Estimated by a model fitted to DFT

{"formula": "SmRh (100) on a TmTl (110) substrate", "xc": "estimated r²SCAN+rVV10", "interface separation energy [J/m2]": 3.11}
{"formula": "Ni3B (001) on a ZrPtGe (001) substrate", "xc": "estimated r²SCAN+rVV10", "interface separation energy [J/m2]": 3.9}
{"formula": "BaAg5 (0001) on a ThNi2 (0001) substrate", "xc": "estimated r²SCAN+rVV10", "interface separation energy [J/m2]": 2.59}
{"formula": "Ba2MgWO6 (110) on a LaTaO4 (100) substrate", "xc": "estimated r²SCAN+rVV10", "interface separation energy [J/m2]": 1.17}
{"formula": "RbTbS2 (10-14) on a monoclinic HfZrO4 (10-2) [ferroelectric hafnia (210)] substrate", "xc": "estimated r²SCAN+rVV10", "interface separation energy [J/m2]": 1.14}
{"formula": "ScGe2 (010) on a LuS (100) substrate", "xc": "estimated r²SCAN+rVV10", "interface separation energy [J/m2]": 2.72}
{"formula": "Fm-3m ThGe(100) on Pm-3m ScRh3(100)", "xc": "estimated r²SCAN+rVV10", "interface separation energy [J/m2]": 3.95}
{"formula": "Ti5Si3 (10-10) on a Mn5Ge3 (10-10) substrate", "xc": "estimated r²SCAN+rVV10", "interface separation energy [J/m2]": 3.95}
{"formula": "Nb (110) on a Pd (111) substrate", "xc": "estimated r²SCAN+rVV10", "interface separation energy [J/m2]": 5.05}
{"formula": "VRh3 (100) on a CrB (021) substrate", "xc": "estimated r²SCAN+rVV10", "interface separation energy [J/m2]": 7.3}
{"formula": "VIr3 (110) on an AuSn (0001) substrate", "xc": "estimated r²SCAN+rVV10", "interface separation energy [J/m2]": 3.53}
{"formula": "YbPd (110) on a CdBr2 (0001) [4H polytype] substrate", "xc": "estimated r²SCAN+rVV10", "remark": "this method failed a lab check: work of separation", "interface separation energy [J/m2]": 0.64}
{"formula": "Ni2Ge (100) on a TaVO5 (100) substrate", "xc": "estimated r²SCAN+rVV10", "remark": "this method failed a lab check: work of separation", "interface separation energy [J/m2]": 0.7}
{"formula": "LaRu2 (110) on a PdCoO2 (0001) substrate", "xc": "estimated r²SCAN+rVV10", "interface separation energy [J/m2]": 4.51}
{"formula": "W (110) in contact with KCl (110)", "xc": "estimated r²SCAN+rVV10", "remark": "this method failed a lab check: a work of adhesion's change between two substrates", "work of interfacial separation per unit area [J/m2]": 0.58}
{"formula": "Al (001) in contact with V-ended SrVO3 (001)", "xc": "estimated r²SCAN+rVV10", "remark": "this method has passed no lab check, and failed one on pairs that react", "work of interfacial separation per unit area [J/m2]": 1.59}
{"formula": "LuS (100) on a PdGa (100) substrate", "xc": "estimated r²SCAN+rVV10", "interface separation energy [J/m2]": 1.78}
{"formula": "ZrSi2 (021) on a Pt2Si (112) substrate", "xc": "estimated r²SCAN+rVV10", "interface separation energy [J/m2]": 2.86}
{"formula": "Os(0001) on Mg-ended MgB2(0001) (aluminium diboride structure)", "xc": "estimated r²SCAN+rVV10", "remark": "this method has passed no lab check, and failed one on pairs that react", "work of interfacial separation per unit area [J/m2]": 3.61}
{"formula": "BaAg5 (10-10) on a Nb3Sn (110) substrate", "xc": "estimated r²SCAN+rVV10", "interface separation energy [J/m2]": 2.95}
{"formula": "ZrTe (10-11) on a HoRh (110) substrate", "xc": "estimated r²SCAN+rVV10", "interface separation energy [J/m2]": 2.39}
{"formula": "NbP (103) on a Cu (100) substrate", "xc": "estimated r²SCAN+rVV10", "interface separation energy [J/m2]": 2.87}
{"formula": "Hf (0001) on a BP (111)B substrate", "xc": "estimated r²SCAN+rVV10", "remark": "this method failed a lab check: work of separation", "interface separation energy [J/m2]": 3.91}
{"formula": "IrO2 (110) on a Cu2CdSiTe4 (001) substrate", "xc": "estimated r²SCAN+rVV10", "remark": "this method failed a lab check: work of separation", "interface separation energy [J/m2]": 0.99}